Estimates for ideal, clean interfaces

With ML-r²SCAN+rVV10, we obtain for a film of Tm(0001) on Nb4O5(101) a work of interfacial separation of 3.4 J m⁻².
With ML-r²SCAN+rVV10, we obtain for a film of Ti(0001) on MgSc2S4(100) (remark: this method failed a lab check: work of separation) a work of interfacial separation of 2.3 J m⁻².
With ML-r²SCAN+rVV10, we obtain for a film of Ni2Si(001) on polar orthorhombic ZrO2(110) (remark: this method failed a lab check: work of separation) a work of interfacial separation of 2.5 J m⁻².
With ML-r²SCAN+rVV10, we obtain for I4/mmm La2BiO2(103) on P3121 Te(10-10) (remark: this method failed a lab check: work of separation) a work of interfacial separation of 0.7 J m⁻².